# Output of a DFT surrogate for real and hypothetical materials (not simulated directly)

1. CuGa2–c-BN (001) interface: ML-DFT-r2SCAN interface energy 4.31 J/m²
2. monoclinic Mn4Co3Si12SnW57 (space group C2): ML-DFT-r2SCAN formation energy -0.05 eV/atom
3. CoAl (110) on top of La2SiO5 (−101) (X1 oxyorthosilicate structure): ML-r²SCAN+rVV10 (remark: this method failed a lab check) work of separation 1.09 J/m²
4. (Be,V)Ox-inserted amorphous SiO2/HfO2 (inserted cations: 75% Be, 25% V): ML-DFT-r2SCAN (remark: a learned potential made the glass; this method failed a lab check; the HfO2 is largely crystalline) threshold shift 0.089 V
5. Hf2Ni–Ge (110) interface: ML-DFT-r2SCAN interface energy -0.02 J/m²
6. SrSnO3–KTaxNb1−xO3 (x = 0.5) heterointerface grown on BaHf0.75Sn0.25O3(001): an ML model of a dielectric-dependent hybrid+SOC (remark: this method failed a lab check) hole barrier from the first layer into the second -0.66 eV
7. tetragonal BeSiAs2O8 (space group P-4): ML-r²SCANh electronic permittivity 2.52
8. La4TeS4O5 (space group P63/m): ML-DFT-r2SCAN hole mass 1.52 m_e
9. tetragonal ZrH2 (112)/cubic MgAl2O4 (110): ML-r²SCAN+rVV10 with HSE06 band edges (remark: this method failed a lab check) electron barrier 2.66 eV
10. orthorhombic Mo6TiHfN8(001) surface (space group Pmma): ML-DFT-PBEsol work function 4.01 eV
11. HfIr6Ga5 (space group Immm): ML-DFT-r2SCAN estimated band gap 0.00 eV
12. (ZrO2)0.639(Al2O3)0.19(Ta2O5)0.17 glass: ML-DFT-r2SCAN (remark: a learned potential made the glass) static dielectric constant 18.2
13. orthorhombic Zn3Pt2Mg (space group Cmmm): ML-DFT-r2SCAN shear modulus 55 GPa
14. largely disordered Cd3Al/a-ZrO2 interface, with 2 O/nm² at the interface: ML-DFT-r2SCAN (remark: a learned potential made the glass) unrelaxed work of separation 2.57 J/m²
15. hexagonal Al3RuY2 (space group P63/mmc): ML-DFT-r2SCAN formation energy -0.65 eV/atom
16. orthorhombic CoAlO3 (space group Pnma), 300 K: ML-r²SCAN+U isotopically pure lattice thermal conductivity 30.4 W/(m K)